Estimated by a model fitted to DFT

| compound | method | remark | result |
|---|---|---|---|
| NbP (103) [I41md] on top of PtSe2 (0001) [P-3m1] | surrogate r2SCAN+rVV10 | - | work of separation per unit area 0.59 J/m² |
| Ba3As2O8 (0001) [R-3m] on top of CaMg2As2 (0001) [P-3m1] | surrogate r2SCAN+rVV10 | - | work of separation per unit area 0.6 J/m² |
| ScAs (100) [Fm-3m] on top of LuPd (100) [Pm-3m] | surrogate r2SCAN+rVV10 | - | work of separation per unit area 1.97 J/m² |
| C2/m Ga4GeO8(001) on P63mc ZnO(0001)B | surrogate r2SCAN+rVV10 | - | work of separation per unit area 1.71 J/m² |
| TaO2 (110) [P42/mnm] on top of SrZrO3 (100) [Pm-3m] | surrogate r2SCAN+rVV10 | this method failed a lab check: work of separation | work of separation per unit area 2.08 J/m² |
| Nb5B6 (010) [Cmmm] on top of ZnSe2 (100) [Pa-3] | surrogate r2SCAN+rVV10 | this method failed a lab check: work of separation | work of separation per unit area 3.5 J/m² |
| Co (111) [Fm-3m] on top of Sb (0001) [R-3m] | surrogate r2SCAN+rVV10 | - | work of separation per unit area 1.68 J/m² |
| GeTe (111) [Fm-3m] on top of LaOF (101) [P4/nmm] | surrogate r2SCAN+rVV10 | - | work of separation per unit area 0.54 J/m² |
| WB (001) [I41/amd] on top of SrS (100) [Fm-3m] | surrogate r2SCAN+rVV10 | this method failed a lab check: work of separation | work of separation per unit area 1.1 J/m² |
| Fm-3m Pt(100) on Fd-3m NdMg2(110) | surrogate r2SCAN+rVV10 | - | work of separation per unit area 4.55 J/m² |
| Pm-3m RuAl(100) on Pm-3m TiTc(111) | surrogate r2SCAN+rVV10 | - | work of separation per unit area 5.76 J/m² |
| Ti2AlC (0001) [P63/mmc] on top of Pd2Si (0001) [P-62m] | surrogate r2SCAN+rVV10 | - | work of separation per unit area 4.17 J/m² |
| RaF2 (111) [Fm-3m] on top of Cu2HgGeS4 (110) [I-42m] | surrogate r2SCAN+rVV10 | - | work of separation per unit area 1.09 J/m² |
| Fm-3m ZrC(100) on P3221 SiO2(01-11) | surrogate r2SCAN+rVV10 | this method failed a lab check: work of separation | work of separation per unit area 1.86 J/m² |
| TiB (001) [Pnma] on top of NbN (100) [Fm-3m] | surrogate r2SCAN+rVV10 | - | work of separation per unit area 4.65 J/m² |
| HoHg (111) [Pm-3m] on top of TaNi3 (010) [Pmmn] | surrogate r2SCAN+rVV10 | - | work of separation per unit area 3.76 J/m² |
| I-4 Ni3P(110) on P-3m1 Ag2F(01-11) | surrogate r2SCAN+rVV10 | - | work of separation per unit area 1.65 J/m² |
| Fm-3m ScSb(100) on P-4m2 InGaP2(001) [zincblende (100)] | surrogate r2SCAN+rVV10 | this method failed a lab check: work of separation | work of separation per unit area 1.27 J/m² |
| Sr (111) coating on LiYF4 (112) | surrogate r2SCAN+rVV10 | this method failed a lab check: a work of adhesion's change between two substrates | interface separation energy 0.51 J/m² |
| NiGe (011) [Pnma] on top of NiAl (111) [Pm-3m] | surrogate r2SCAN+rVV10 | - | work of separation per unit area 2.87 J/m² |
| LaScO3 (111) [Pnma] on top of RbDyS2 (10-14) [R-3m] | surrogate r2SCAN+rVV10 | - | work of separation per unit area 1.1 J/m² |
| ScSb (100) [Fm-3m] on top of YbSi2 (11-20) [P6/mmm] | surrogate r2SCAN+rVV10 | - | work of separation per unit area 1.08 J/m² |
| IrO2 (100) [P42/mnm] on top of TaNi2 (112) [I4/mmm] | surrogate r2SCAN+rVV10 | - | work of separation per unit area 4.9 J/m² |
| Zr (0001) [P63/mmc] on top of SrZnO2 (001) [Pnma] | surrogate r2SCAN+rVV10 | this method failed a lab check: work of separation | work of separation per unit area 4.01 J/m² |
| P4/mbm V3B2(100) on I-42d CuBS2(110) | surrogate r2SCAN+rVV10 | this method failed a lab check: work of separation | work of separation per unit area 2.6 J/m² |
| Cu (100) [Fm-3m] on top of NaNO3 (10-14) [R-3c] | surrogate r2SCAN+rVV10 | this method failed a lab check: work of separation | work of separation per unit area 0.56 J/m² |
| LaCuO3 (11-20) [R-3c] on top of CaF2 (110) [Fm-3m] | surrogate r2SCAN+rVV10 | this method failed a lab check: work of separation | work of separation per unit area 0.86 J/m² |
| RbTbS2 (10-14) [R-3m] on top of RbTmO2 (10-14) [R-3m] | surrogate r2SCAN+rVV10 | - | work of separation per unit area 0.68 J/m² |
| Cmcm BaPd(010) on Fm-3m PmPo(100) | surrogate r2SCAN+rVV10 | - | work of separation per unit area 1.12 J/m² |
| I4/m Nb5Te4(110) on I41/amd Sn(100) | surrogate r2SCAN+rVV10 | - | work of separation per unit area 0.66 J/m² |
| Nb (110) coating on VN (001) | surrogate r2SCAN+rVV10 | this method has passed no lab check, and failed one on pairs that react | interface separation energy 2.97 J/m² |
| Sb(0001) on Mg-ended KMgF3(001) (cubic perovskite structure) | surrogate r2SCAN+rVV10 | this method failed a lab check: a work of adhesion's change between two substrates | interface separation energy 0.22 J/m² |